Surrogate-model predictions

- L12 VRh$_3$(100) with a tetragonal FePt(101) overlayer: ML-estimated r2SCAN+rVV10 work of separation 4.79 J/m²